Estimates, from a fitted model

Columns: ML-estimated bandgap [eV]; ML-estimated optical dielectric constant; ML-estimated formation enthalpy [eV atom⁻¹]; ML-estimated average atomic volume [Å³]; ML-estimated thermal conductivity [W/(cm K)]
Ca$_{0.95}$Zn$_{0.05}$I$_2$: 5.76, 3.66, -1.81, 40, 0.0124
Ga$_{0.2}$HgIn$_{1.8}$O$_4$: 2.59, 4.41, -1.54, 13.5, 0.0485
Cs$_{0.92}$K$_{0.08}$LuCdTe$_3$: 1.77, 6.3, -1.17, 36, 0.0065
Co$_2$HgI$_4$: 2.15, 5.6, -0.31, 32, 0.0088
Ba5Tl2Sn3S12: 2.43, 5.3, -1.42, 28, 0.0073
Sr0.2Ba0.8Re2H2O9 (space group P-1): 3.75, 3.33, -1.88, 14.2, 0.0156
K$_2$CdS$_2$O$_8$: 5.74, 2.57, -1.89, 13.9, 0.0147
K4Ge3Bi6O17: 3.08, 4.17, -1.65, 16.2, 0.0130